Estimates from a network trained on simulations for possibly hypothetical materials (not first-principles results):

When Sc₂FeGe₂ (100) (C2/m) is calculated with ML-RPBE, the DFT (RPBE) adsorption energy for H* is -0.5 eV.
When Nb₄AlSnC₂ (202̄1) (P6̄m2) is calculated with ML-RPBE, the DFT (RPBE) adsorption energy for O* is -1.8 eV.